compound & symmetry & functional & Im ε_inter at ħω = 3 eV \\
\hline
GaIr4 & I4/m, no. 87 & ML-r2SCAN meta-GGA & 21.8 \\